Machine-learning estimates, not calculations

crystal & space group & case & functional & result \\
\hline
monoclinic HfO2 & P21/c & interstitial Be next to interstitial Cu & ML-HSE06 & binding energy (positive if they attract) (Be_i(0) + Cu_i(+1) → Be_i–Cu_i(+1)) 0.6 eV \\
HfZrO4 & Pc & manganese substitutional on hafnium adjacent to a zinc substitutional on zirconium (Mn(Hf)–Zn(Zr)), ordered alloy structure & ML-HSE06 & binding energy (positive if they attract) (Mn_Hf(-3) + Zn_Zr(-2) → Mn_Hf–Zn_Zr(-5)) -0.64 eV \\